Estimates for ideal, clean interfaces

compound & theory & remark & work of separation [J/m²] \\
\hline
SrTl(100) on a Ba₃In₂O₆(001) substrate & surrogate r²SCAN+rVV10 & this method failed a lab check: work of separation & 1.46 \\
NaYS₂(0001) on a TlCl(110) substrate & surrogate r²SCAN+rVV10 & - & 0.56 \\